Crystal; Symmetry; System; Method; Remark; Ionization potential (IP) [eV]
PoGeO₃(0 1 0); No. 13; from the bulk band edges; ML-r²SCAN; -; 5.09
Sr₆BiAl(BO₃)₆(0001); No. 148; from the bulk band edges; ML-r²SCAN; -; 5.21
BaGeO₃(011̄1); No. 164; from the bulk band edges; ML-HSE06; -; 6.48
SrBaSi; Pnma; (101) surface, from the bulk band edges; ML-r²SCAN; -; 2.39
Sr3In2P4; Pnnm; (112) surface, from the bulk band edges; ML-HSE06; -; 3.87
lithium molybdenum oxide Li₂MoO₄; No. 227; (2 1 1) surface, from the bulk band edges; ML-r²SCAN; -; 8.08
strontium cobalt oxide Sr₅CoO₆; No. 12; (1 1 1) surface, from the bulk band edges; ML-r2SCAN+U; -; 3.49
strontium gallium selenide SrGa₂Se₄; No. 66; (0 1 1) surface, from the bulk band edges; ML-HSE06; -; 6.56
SrTeO₄(1 0 0); No. 14; from the bulk band edges; ML-HSE06; -; 6.45
Ca₃Zn₃Ga₃Te₆As₁₀(0 0 1); No. 2; from the bulk band edges; ML-HSE06; -; 5.21
Yb2Ho2TiSnO10; C2/m; (110) surface, from the bulk band edges; ML-r2SCAN+U; 4f levels left out; 6.00
Ca₃La₆Sn₂GeO₁₈(1 0 1̄); No. 14; from the bulk band edges; ML-r²SCAN; -; 5.66
Ge₂H₃CPSe₃S₂(0 0 1); No. 2; from the bulk band edges; ML-r2SCAN+rVV10; -; 5.58
Ba₃Si₂As₄(0 1 0); No. 15; from the bulk band edges; ML-HSE06; -; 3.56
Ta3S6N; Cm; (010) surface, from the bulk band edges; ML-r²SCAN; -; 6.26
SrCO₃(1̄ 1 1); No. 2; from the bulk band edges; ML-HSE06; -; 6.82